Approximate values from a learned model for real and hypothetical materials (not simulated directly):

We ran ML-r²SCAN+rVV10 on Ca2BSe4 [P2_1/m] and found that its P-wave velocity V_P is 4.22 km s⁻¹.